Calculated results with some random noise added

Task: estimate the approximate HSE06 result for the (Be_Ga + V_Ga) complex in beta-gallium(III) oxide (C2/m) (remark: Be_Ga–v_Ga(0) can rearrange into a lower defect; Be_Ga–v_Ga can rearrange into a lower defect; v_Ga can rearrange into a lower defect).
Answer: E_b (neutral defects, positive means attraction) 1.02 eV

Q: What does approximate HSE06 give for the (B_C + H_i) complex in 4H-silicon carbide?
A: The E_b ((B_C-H_i)⁰ from B_C¹⁻ + H_i¹⁺, positive means attraction) is 2 eV.

Q: What does approximate HSE06 give for the (F_O + Mg_Si) complex in alpha-quartz silicon dioxide (P3221) (remark: the host may rearrange around F_O(0); the host may rearrange around Mg_Si(0))?
A: The E_b (neutral defects, positive means attraction) is 6.78 eV.

Q: What does approximate r2SCAN give for Sn migration by the interstitial mechanism in BN (P63/mmc) (hexagonal, charge 0, unpaired electrons: 2)?
A: The migration energy in the (0 0 1) plane is 0.11 eV.

Task: estimate the approximate HSE06 result for N on O's site next to N on O's site in Cu2O (Pn-3m).
Answer: E_b ((N_O-N_O)¹⁻ from N_O¹⁻ + N_O⁰, positive means attraction) 0.49 eV

Task: estimate the approximate HSE06 result for ruthenium diffusing interstitially in rutile titania (P42/mnm) (doubly positive) (remark: The test that the top is a first-order saddle didn't settle).
Answer: migration energy along [0 0 1] 3.15 eV

Task: estimate the approximate HSE06 result for the (Lu_Hf + Nb_Hf) complex in m-hafnia.
Answer: E_b (neutral defects, positive means attraction) 3.38 eV

Q: What does approximate HSE06 give for the (Al_Mg + Ti_Mg) complex in magnesia (Fm-3m)?
A: The (2+/1+) CTL above the VBM is 4.46 eV.

Task: estimate the approximate HSE06 result for aluminum diffusing interstitially in bixbyite yttria (Ia-3) (singly positive).
Answer: energy barrier for three-dimensional migration 0.89 eV

Q: What does approximate HSE06 give for the (N_S + O_S) complex in 2H-tungsten disulphide (remark: N_S–O_S(0) has its parts in two layers)?
A: The E_b (neutral defects, positive means attraction) is 0.01 eV.

Q: What does approximate HSE06 give for the (V_Si + O_i) complex in beta-silicon nitride (P63/m) (remark: v_Si–O_i(-4) may not be converged; the host may rearrange around v_Si–O_i(-5); v_Si–O_i(-5) may not be converged; v_Si–O_i can rearrange into a lower defect)?
A: The (4-/5-) CTL above the VBM is 4.44 eV.

Task: estimate the approximate HSE06 result for the (N_O + Si_In) complex in bixbyite indium(III) oxide (remark: N_O–Si_In(+5) has rearranged away from the named sites; N_O–Si_In(+5) may not be converged; the host may rearrange around N_O–Si_In(+5)).
Answer: E_b ((N_O-Si_In)⁵⁺ from N_O⁴⁺ + Si_In¹⁺, positive means attraction) 0.04 eV

Task: estimate the approximate HSE06 result for the (Y_Zr + Y_Zr) complex in zirconium orthosilicate (I41/amd).
Answer: acceptor ionization energy (0/1-) 0.36 eV

Q: What does approximate HSE06 give for the (F_O + V_Zr) complex in HZO (Pc) (an ordered alloy) (remark: F_O–v_Zr(+1) can rearrange into a lower defect; the host may rearrange around F_O–v_Zr(+1); the host may rearrange around F_O–v_Zr(0); F_O–v_Zr can rearrange into a lower defect)?
A: The (1+/0) CTL above the VBM is 0.91 eV.

Q: What does approximate HSE06 give for As on N's site next to Mg on Ga's site in wurtzite GaN (P63mc) (remark: As_N–Mg_Ga(+3) has rearranged away from the named sites; As_N–Mg_Ga can rearrange into a lower defect)?
A: The (3+/0) CTL above the VBM is 0.29 eV.

Q: What does approximate HSE06 give for the (Cu_Zn + V_O) complex in B4 zinc(II) oxide?
A: The E_b ((Cu_Zn-V_O)¹⁺ from Cu_Zn⁰ + V_O¹⁺, positive means attraction) is 0.93 eV.